Machine-learning estimates, not calculations

Compound & Theory & Remark & Ideal work of separation [J/m2] \\
\hline
Nb3B4(101)/Zr(10-11) & ML-r2SCAN+rVV10 & - & 4.66 \\
ThN(100)/AgInO2(01-12) & ML-r2SCAN+rVV10 & this method failed a lab check: work of separation & 2.74 \\
cubic BN(100)/TiS3(001) & ML-r2SCAN+rVV10 & - & 0.84 \\
Rh2P(100)/PdTe(10-10) & ML-r2SCAN+rVV10 & - & 2.64 \\
Cmcm Zr3AlN(001) on I4/mmm In(110) & ML-r2SCAN+rVV10 & - & 2.15 \\
TiRe(111)/CoPt(001) & ML-r2SCAN+rVV10 & - & 4.9 \\
tetragonal MoO2(100)/B6O(01-12) & ML-r2SCAN+rVV10 & this method failed a lab check: work of separation & 3.79 \\
I-42d SiO2(101) on P312 SrGeTeO6(0001) & ML-r2SCAN+rVV10 & - & 0.97 \\
NbGe2(0001)/MoGe2(100) & ML-r2SCAN+rVV10 & - & 2.59 \\
LaRh2(100)/α-W(111) & ML-r2SCAN+rVV10 & - & 4.3 \\
Pt(100)/ZrGe(010) & ML-r2SCAN+rVV10 & - & 4.61 \\
Ti3AlN(111)/CaSnF6(01-12) & ML-r2SCAN+rVV10 & this method failed a lab check: work of separation & 3.04 \\